To the reader: each result here is what a machine-learned model estimates the named functional would give, not a calculation or measurement. Some random noise has been added.

For reference, the surrogate r2SCAN dopant segregation energy (best interface site relative to the semiconductor interior, negative if the interface is preferred) for Be substituting for Si at an interface site in the CuAl (relaxed from COD 9017528)/Si(001) stack (remark: an idealized interface) is -1.41 eV.
Checked the surrogate r2SCAN+rVV10 work of adhesion (energy per area to part the interface into relaxed surfaces, leaving the impurity where the energy is lower) for Rh(001) bonded to SiO2(0001) (quartz structure) with 8.8 atoms/nm² of F in between (remark: this method failed a lab check: a work of adhesion's change between two substrates) and got 0.43 J/m².
Evaluating the work of separation for Ru(0001) on TaN(001) (rock salt structure) with Cr at a dose of 2.1e14 cm^-2 between them (remark: this method has passed no lab check, and failed one on pairs that react) with surrogate r2SCAN+rVV10 gives 4.48 J/m².
Surrogate HSE06 | the nearest-neighbour pair of an interstitial Al atom and Nb at an interstitial site in InP (F-43m) (remark: all defects neutral) | pair binding energy | about 0.52 eV
For the defect-pair binding energy (all species neutral, positive for attraction) of the N_i defect and substitutional Al on the Si site side by side in zircon, ZrSiO4, surrogate HSE06 yields about 1.5 eV.
Estimated binding energy (separated minus paired, all defects neutral) for substitutional Zn on the Si site paired with a substitutional Co atom at nearest-neighbour distance in silicon (surrogate HSE06): 0.66 eV.
We consider the nearest-neighbour pair of a vacancy on the Te sublattice and Re occupying one Cd site in CdTe (F-43m), for which the surrogate HSE06 binding energy (energy released when two neutral defects form a neutral pair) is -0.1 eV.
The best-site segregation energy for a single S interstitial at an interface site in the Ni2Ga3/Si(001) stack (remark: an idealized interface), according to surrogate r2SCAN, is about -1.7 eV.
For one S atom in place of a host Ge atom at the Ge(110) face beneath a layer of ZrNi2Ga (remark: an idealized interface), the bulk-to-interface segregation energy at the surrogate r2SCAN level of theory is -3.38 eV.
In the case of C substituting for Ge directly beside the Na-on-Si substitution in SiGe, the complex binding energy (sum of the two neutral formation energies minus that of the neutral pair) from surrogate HSE06 is 1.41 eV.
For P occupying one Si site at the interface between RhGe and Si(001) (remark: an idealized interface), surrogate r2SCAN gives the segregation energy (negative when the best interface site is more stable than a site inside the semiconductor) as about -0.5 eV.
The neutral complex binding energy that surrogate HSE06 assigns to the nearest-neighbour pair of an empty O lattice site and one Sb atom in place of a host Zn atom in crystalline InGaZnO4, with Ga and Zn ordered in rows is 1.5 eV.
The surrogate HSE06 data give the binding energy (energy released when two neutral defects form a neutral pair) for SrTiO3 (I4/mcm) containing F substituting for O and Ta at an interstitial site as nearest neighbours as about 0.1 eV.
For substitutional B at the boundary between Si(111) and a film of Ti3Pt5 (remark: an idealized interface), we find the surrogate r2SCAN best-site segregation energy to be about -0.4 eV.
